Throughout this document, values are a machine-learned model's estimates of what the named functional would produce, not calculations or measurements. Some random noise has been added.

The estimated HSE06 data give the total binding energy for the Al3SbV complex in Ge (Fd-3m) (remark: all defects neutral) as 3.22 eV.
The entry for F at an interstitial site immediately neighbouring the Ca_Si substitutional defect in Si records the estimated HSE06 pair stabilization energy (energy saved by combining two neutral defects into a neutral complex) as 2.3 eV.
If you need the interstitial detachment energy (cost of moving the added interstitial far from the cluster, all species neutral) for a cluster of three Sn substituted next to a vacancy in germanium with Na at an interstitial site attached, estimated HSE06 gives 0.9 eV.
Here the defect-pair binding energy for SiGe, ordered as zinc blende (the real alloy is random) containing W occupying one Ge site and the Pt_Si substitutional defect as nearest neighbours (remark: all defects neutral) is given by estimated HSE06 as 0.9 eV.
When Nb at an interstitial site as a nearest neighbour of substitutional S in diamond is treated with estimated HSE06, the pair binding energy (neutral charge states, negative if unbound) is 1.1 eV.
Estimated r2SCAN+rVV10 work of separation for CuAu(101) on TaB(111) (CrB structure) with F at 12.9 atoms per nm² between them (remark: this method has passed no lab check, and failed one on pairs that react): about 0.6 J/m2.
In the case of interstitial Cl adjacent to a single Fe interstitial in Si (Fd-3m), the neutral complex binding energy from estimated HSE06 is 0.0 eV.
